Q: What does ML-HSE06 + SOC give for the Al0.75Ga0.25Sb–In0.375Al0.625As0.5Sb0.5 heterointerface on a (110) GaSb substrate (remark: this method failed a lab check)?
A: The conduction band offset (In0.375Al0.625As0.5Sb0.5 relative to Al0.75Ga0.25Sb) is -0.4 eV.

Q: What does ML-HSE06 + SOC give for the GaAs–In0.3125Al0.375Ga0.3125Sb heterointerface on a (110) Ge substrate (remark: this method failed a lab check)?
A: The conduction band offset (In0.3125Al0.375Ga0.3125Sb relative to GaAs) is -0.1 eV.